Predictions of a model fitted to DFT (not calculations)

ML-r2SCAN+rVV10 run on Mo(110) on Ta2O5(100) (B-type pentoxide structure) (remark: this method failed a lab check) finished: W_sep = 2.0 J/m²